Compound & Symmetry & Method & Result \\
\hline
ThNa$_{2}$Cl$_{6}$ & P2$_{1}$/c & ML-r²SCAN+rVV10 shifted to the HSE06 gap & energy at which direct absorption first reaches 10 per micrometre 6.72 eV \\
Ti$_{10}$Ta & Fd-3m & ML-r2SCAN & ratio of bulk modulus to shear modulus 3.36 \\